Estimates for ideal, clean interfaces

| Crystal | Method | Remark | Work of separation [J/m^2] |
|---|---|---|---|
| Au(001)/Ti-terminated Ti₂AlC(0001) stack | surrogate r2SCAN+rVV10 | this method has passed no lab check, and failed one on pairs that react | 4.38 |
| cubic YB₆(111)/orthorhombic Zr₃AlN(001) junction | surrogate r2SCAN+rVV10 | - | 2.49 |
| trigonal La₂O₃(0001)/cubic K₂Te(111) junction | surrogate r2SCAN+rVV10 | - | 0.29 |
| trigonal Zr₅Te₆(101̄1)/cubic Na(100) junction | surrogate r2SCAN+rVV10 | - | 0.81 |
| tetragonal Ba₂Nb₅O₉(001)/tetragonal RbN₃(001) junction | surrogate r2SCAN+rVV10 | this method failed a lab check: work of separation | 0.75 |
| cubic ErMg(100)/tetragonal Ba₂ZnN₂(001) junction | surrogate r2SCAN+rVV10 | this method failed a lab check: work of separation | 1.7 |
| orthorhombic YGe(010)/orthorhombic ZnSb(001) junction | surrogate r2SCAN+rVV10 | this method failed a lab check: work of separation | 1.19 |
| cubic ZrMo₂(100)/rhombohedral InF₃(101̄4) junction | surrogate r2SCAN+rVV10 | this method failed a lab check: work of separation | 3.33 |
| Pmmn Cu3Sn(100) on P63/mmc BaNiO3(10-10) | surrogate r2SCAN+rVV10 | this method failed a lab check: work of separation | 0.76 |
| tetragonal VNi₃(101)/tetragonal Sn(100) junction | surrogate r2SCAN+rVV10 | - | 3.41 |
| tetragonal WSi₂(101)/cubic PtSn₂(111) junction | surrogate r2SCAN+rVV10 | - | 1.44 |
| cubic Pb(100)/hexagonal AlB₂(101̄1) junction | surrogate r2SCAN+rVV10 | - | 1.04 |
| cubic TaC(100)/cubic LaTe(100) junction | surrogate r2SCAN+rVV10 | - | 1.41 |
| P63/mmc Co(10-10) on I-42m Cu2HgGeS4(001) | surrogate r2SCAN+rVV10 | this method failed a lab check: work of separation | 2.18 |
| orthorhombic CaAg(001)/cubic MgS(100) junction | surrogate r2SCAN+rVV10 | this method failed a lab check: work of separation | 0.77 |
| cubic Cu₂O(111)/hexagonal AlN(101̄0) junction | surrogate r2SCAN+rVV10 | - | 2.6 |
| orthorhombic AuSn₄(001)/cubic TiTc(111) junction | surrogate r2SCAN+rVV10 | - | 3.52 |
| trigonal Ta₂C(0001)/monoclinic InTaO₄(110) junction | surrogate r2SCAN+rVV10 | this method failed a lab check: work of separation | 2.72 |
| cubic ThRh₃(100)/tetragonal Ba₂OTe(001) junction | surrogate r2SCAN+rVV10 | this method failed a lab check: work of separation | 1.44 |
| P63/mmc Co(10-10) on P4mm PbTiO3(100) | surrogate r2SCAN+rVV10 | this method failed a lab check: work of separation | 1.78 |
| orthorhombic Rh₂O₃(010)/trigonal CaMg₂Sb₂(101̄1) junction | surrogate r2SCAN+rVV10 | - | 1.76 |
| trigonal BaZnO₂(011̄2)/tetragonal AuBr(001) junction | surrogate r2SCAN+rVV10 | - | 0.37 |
| cubic VRh₃(100)/cubic LaNi₂(100) junction | surrogate r2SCAN+rVV10 | - | 4.16 |
| I-4 Zr3Te(101) on I4/mmm Bi2O2Se(101) | surrogate r2SCAN+rVV10 | this method failed a lab check: work of separation | 2.11 |